According to ML-r2SCAN, Mo in Al at 700 K has a free energy of grain boundary segregation of -0.34 eV.

According to ML-r2SCAN, S in Ru at 400 K has a free energy of grain boundary segregation of -1.71 eV.

At the ML-r2SCAN level, nitrogen in copper at 400 K shows a free energy of grain boundary segregation of -0.68 eV.

At the ML-r2SCAN level, rhenium in aluminum at 450 K shows a free energy of grain boundary segregation of -0.30 eV.

According to ML-r2SCAN, Al in Ir at 400 K has a free energy of grain boundary segregation of -0.28 eV.

At the ML-r2SCAN level, copper in gold at 750 K shows a free energy of grain boundary segregation of -0.16 eV.

At the ML-r2SCAN level, sodium in rhodium at 850 K shows a free energy of grain boundary segregation of -0.72 eV.

At the ML-r2SCAN level, In in Rh at 650 K shows a free energy of grain boundary segregation of -0.53 eV.

At the ML-r2SCAN level, O in Ag at 550 K shows a free energy of grain boundary segregation of -0.37 eV.

At the ML-r2SCAN level, Hf in Rh at 700 K shows a free energy of grain boundary segregation of -0.34 eV.

According to ML-r2SCAN, phosphorus in aluminum at 550 K has a free energy of grain boundary segregation of -0.59 eV.

According to ML-r2SCAN, fluorine in platinum at 500 K has a free energy of grain boundary segregation of -0.66 eV.